Surrogate-model predictions for known or invented materials (not calculations):

| formula | space group | case | method | remark | E<sub>vac</sub> − E<sub>VBM</sub> [eV] |
|---|---|---|---|---|---|
| InAsO4 | I41/a | (001) surface | ML-r²SCAN | - | 8.24 |
| Eu4Y3ScF24 | I-4c2 | (110) surface | ML-r²SCAN | - | 8.46 |
| rhombohedral In1 Sb1 Se2 Te1 (01-15) | R3m, #160 | - | ML-r2SCAN+rVV10 | - | 5.21 |
| orthorhombic O8 Pb1 Sn3 (100) | C222, #21 | - | ML-r²SCAN | - | 7.54 |
| triclinic Mg2 O12 Ti5 (111) | P-1, #2 | - | ML-r2SCAN+rVV10 | - | 7.43 |
| tetragonal Li5 Mo4 O16 Tb1 (001) | I4<sub>1</sub>/a, #88 | - | ML-r²SCAN | 4f levels left out | 7.80 |
| monoclinic Cs4 Hf3 O9 (10-1) | C2, #5 | - | ML-r²SCAN | - | 3.50 |
| tetragonal Ra1 Te3 (100) | P4bm, #100 | - | ML-r2SCAN+rVV10 | - | 5.19 |
| ThTe2 | P-3m1 | (0001) surface | ML-r2SCAN+rVV10 | - | 6.05 |
| orthorhombic Hg1 Pd1 Se18 Zn17 (010) | Pmn2<sub>1</sub>, #31 | - | ML-r²SCAN | - | 5.33 |
| orthorhombic B1 La3 O6 (110) | Cmc2<sub>1</sub>, #36 | - | ML-r²SCAN | - | 4.82 |
| hexagonal Cl2 Ru1 S1 (0001) | P6<sub>3</sub>/mmc, #194 | - | ML-r2SCAN+rVV10 | - | 6.19 |
| monoclinic Ba1 Pd2 Se4 (10-2) | P2<sub>1</sub>/m, #11 | - | ML-r²SCAN | - | 4.63 |
| Cs6Na3Y3CdSb6As4 | Cm | (001) surface | ML-r2SCAN+rVV10 | - | 1.76 |
| monoclinic ordered Sn<sub>0.2</sub>Ge<sub>0.8</sub>Te (023) | Cm, #8 | - | ML-r²SCAN | - | 4.66 |
| Ba3W2O9 | R-3m | (10-11) surface | ML-r2SCAN+U | - | 5.93 |
| cubic ordered Cd<sub>0.75</sub>Zn<sub>0.25</sub>S (211) | P-43m, #215 | - | ML-r²SCAN | - | 5.99 |
| monoclinic ordered Ba<sub>2.5</sub>Sr<sub>0.5</sub>ZnGe<sub>2</sub>O<sub>8</sub> (001) | C2, #5 | - | ML-r²SCAN | - | 4.93 |
| triclinic Hf5 O37 S1 Zr15 (010) | P1, #1 | - | ML-r²SCAN | - | 3.72 |
| As2OSe2 | P-1 | (10-1) surface | ML-r2SCAN+rVV10 | - | 5.52 |
| hexagonal Al6 Ba2 O11 (11-21) | P6<sub>3</sub>, #173 | - | ML-r²SCAN | - | 5.11 |
| BaSn3S4 | R-3m | (01-18) surface | ML-r2SCAN+rVV10 | - | 3.94 |
| tetragonal Ag1 In5 S4 Se4 (001) | P-42m, #111 | - | ML-r²SCAN | - | 5.99 |
| monoclinic Ca2 Ga1 P1 Sn1 (012) | P2<sub>1</sub>/m, #11 | - | ML-r²SCAN | - | 3.78 |